Estimates, from a fitted model

Example 2.3. wurtzite-derived cadmium tin nitride has an ML-estimated volume per atom V₀ of 15.29 Å³.
ZnC6O2P4H5S | ML-estimated volume per atom | 13.73 Å³
The ML-estimated band gap of CrSrSF is of order 1.36 electron volts.
YH6C3O9    ML-estimated modulus of compression    22.4 GPa
Similarly, the ML-estimated Debye temperature of Mn2Os2O7 is 540 kelvin.
Caption: Ni6P0.46Ge2.54 unit cell. ML-estimated lattice thermal conductivity κ_L: 2.24 W/(m K).
CsY3GeS7 (P63) is described by an ML-estimated out-of-plane lattice constant of 7.2 Angstrom.
The room-temperature ML-estimated static dielectric constant for InErO3 (Pnma, orthorhombic) is approximately 14.8.
Among its properties, GeS0.8Te0.2 has an ML-estimated volume per atom of 23.0 Å³.
The ML-estimated thermal conductivity of Si0.96As0.04 (room temperature) is 79 W/(m K).
entry: EuLa3Se3F5 | ML-estimated energy gap | 3.89 electron-volts
pretty sure the ML-estimated bulk modulus of CoSr3P2O9 is 90 GPa
Near room temperature, the ML-estimated modulus of elasticity of CoB4 is 382 gigapascals.
Importantly, the ML-estimated volume per atom of DyTi2IO9 is 15.70 Å^3.
Per our discussion, TcCe3AsS5Cl6 has an ML-estimated bandgap of 3.16 eV.
The room-temperature ML-estimated lattice constant a of TmCRu (space group P-62m, hexagonal) is 5.08 Å.